Machine-learning estimates, not calculations

- B1 MgO, Te_O-C_i pair: surrogate HSE06 (remark: shallow levels aren't counted) E(-1/-2) − E_VBM 5.3 eV
- wurtzite BeO, complex of Cd on the Be site and a Co interstitial: surrogate HSE06 (remark: shallow levels aren't counted) energy of the +3/+2 transition above the valence band top 0.57 eV
- bixbyite In2O3, F on O's site next to interstitial Mn: ML-predicted HSE06 (remark: shallow levels aren't counted) transition level above valence band (+4/+3) 0.91 eV
- monoclinic ZrO2 (P21/c), O interstitial beside a Mn interstitial: surrogate HSE06 (remark: shallow levels aren't counted) -1/-2 thermodynamic level (from VBM) 4.05 eV
- monoclinic HfO2, nearest-neighbor pair of Nb at a Hf site and substitutional In on the Hf sublattice: ML-predicted HSE06 (remark: shallow levels aren't counted) transition level above valence band (+1/0) 0.35 eV
- silicon, N on Si's site next to Pd on Si's site: estimated HSE06 (remark: shallow levels aren't counted) E(+1/0) − E_VBM 0.42 eV
- zinc-blende GaAs, Mg-on-Ga substitution and the W_Ga substitutional defect on neighbouring sites: ML-predicted HSE06 (remark: shallow levels aren't counted) +1/0 level, VBM-referenced 0.66 eV
- alpha-quartz SiO2 (P3221), Li interstitial beside substitutional Na on the Si sublattice: estimated HSE06 (remark: shallow levels aren't counted) thermodynamic charge transition level (0/-1) from the valence band 2.3 eV
- rutile SnO2 (P42/mnm), Ba_Sn-Fe_Sn pair: ML-HSE06 (remark: shallow levels aren't counted) position of the +2/+1 level above the VBM 0.26 eV
- wurtzite AlN (P63mc), complex of O substituting for N and a C atom at an interstitial site: estimated HSE06 (remark: shallow levels aren't counted) thermodynamic charge transition level (+5/+3) from the valence band 0 eV
- theta-Al2O3, complex of Hf replacing an Al atom and P replacing an O atom: ML-predicted HSE06 (remark: shallow levels aren't counted) position of the +2/+1 level above the VBM 1.95 eV
- fluorite CaF2, W on the Ca sublattice and a single Sc atom replacing Ca on neighbouring sites: estimated HSE06 (remark: shallow levels aren't counted) 0/-1 level relative to the VBM 7.98 eV
- HfZrO4 (Pc), Cd occupying one Zr site adjacent to substitutional C on the O site, an ordered alloy: ML-estimated HSE06 (remark: shallow levels aren't counted) ε(0/-2) above the valence band maximum 3.61 eV
- zinc-blende SiGe (F-43m), Mg on the Si site paired with P substituting for Ge, an ordered alloy: ML-HSE06 (remark: shallow levels aren't counted) 0/-1 level, VBM-referenced 0.08 eV
- β-Si3N4 (P63/m), extra, interstitial Be atom beside a Sn_Si substitution: surrogate HSE06 (remark: shallow levels aren't counted) ε(0/-2) above the valence band maximum 4.83 eV
- HfSiO4 (I41/amd), nearest-neighbour configuration of Ga on the Hf sublattice and Mg at a site normally held by Hf: ML-estimated HSE06 (remark: shallow levels aren't counted) transition level for +1/0 relative to the VBM 0.25 eV
- InGaZnO4 (P2/m), complex of the N-on-O substitution and the Zr-on-Ga substitution at nearest-neighbour separation, an ordered alloy: ML-predicted HSE06 (remark: shallow levels aren't counted) +5/+1 level, VBM-referenced 0.64 eV
- B3 AlAs, Hf occupying one Al site next to I substituting for As: ML-predicted HSE06 (remark: shallow levels aren't counted) +3/+2 charge-state transition energy above the VBM 0.94 eV
- BN (F-43m), Lu_B-S_N pair: ML-estimated HSE06 (remark: shallow levels aren't counted) energy of the +2/+1 transition above the valence band top 0.16 eV
- zinc-blende InP, Y_In substitution next to a C atom at an interstitial site: surrogate HSE06 (remark: shallow levels aren't counted) transition level above valence band (+2/+1) 0.5 eV
- argutite (GeO2), nearest-neighbor pair of the O vacancy and Zr at a Ge site: ML-estimated HSE06 (remark: shallow levels aren't counted) +2/0 level, VBM-referenced 2.63 eV
- litharge-type SnO, Fe_Sn-Sn_O pair: ML-predicted HSE06 (remark: shallow levels aren't counted) transition level for +2/0 relative to the VBM 0.44 eV
- zinc-blende BAs, Ag_B-Zr_B complex: ML-HSE06 (remark: shallow levels aren't counted) +1/0 charge-state transition energy above the VBM 0.47 eV
- C (Fd-3m), Ge_C-Zn_C pair: ML-HSE06 (remark: shallow levels aren't counted) (+1/0) level measured from the valence band maximum 0.29 eV
- bixbyite Y2O3, boron replacing an yttrium atom paired with lutetium at an yttrium site: surrogate HSE06 (remark: shallow levels aren't counted) thermodynamic charge transition level (+1/0) from the valence band 0.98 eV
- rhombohedral LaAlO3, H interstitial beside substitutional Sb on the La sublattice: ML-predicted HSE06 (remark: shallow levels aren't counted) -1/-3 charge-state transition energy above the VBM 4.81 eV
- monoclinic Ga2O3, C_O-Ni_i pair: ML-HSE06 (remark: shallow levels aren't counted) (0/-1) level measured from the valence band maximum 3.95 eV
- 4H-SiC, first-neighbour pair formed by the Sb-on-Si substitution and the Cl_C substitutional defect: estimated HSE06 (remark: shallow levels aren't counted) transition level for +3/+2 relative to the VBM 1.07 eV
- molybdenite (MoS$_{2}$) (#194), pair made of an interstitial vanadium atom and an interstitial vanadium atom: estimated HSE06 hybrid DFT (remark: shallow levels aren't counted) (3+/2+) charge transition level above the VBM 0.09 eV
- Ge-I, vanadium interstitial defect adjacent to a substitutional arsenic dopant: estimated DFT-HSE06 (remark: shallow levels aren't counted) (+1/+2) charge transition level above the VBM 0.3 eV
- zinc-blende GaP, complex of Ti replacing a Ga atom and a vacancy on the P site: ML-estimated HSE06 (remark: shallow levels aren't counted) ε(+2/+1) above the valence band maximum 0.49 eV